Estimated by a model fitted to DFT

Compound; Functional; Ideal work of separation (W_sep) [J/m²]
holmium monotelluride (100)/copper diselenide (101) stack; ML-predicted r2SCAN+rVV10; 1.36
molybdenum disilicide (101)/tantalum disilicide (0001) stack; ML-predicted r2SCAN+rVV10; 3.38
Pt2B (0001)/tungsten carbide (10-10) stack; ML-predicted r2SCAN+rVV10; 3.6
Fm-3m TiN(100) on Fm-3m Co(110); ML-predicted r2SCAN+rVV10; 2.6